Estimated by a model fitted to DFT

surrogate r2SCAN+rVV10 gives Fd-3m Ge(111) on Fm-3m LiBr(110) a work of separation of 0.46 J m⁻².
surrogate r2SCAN+rVV10 predicts that SnSe2 (0001) (P-3m1)/CuAlSe2 (101) (I-42d) has a work of separation of 0.19 J m⁻².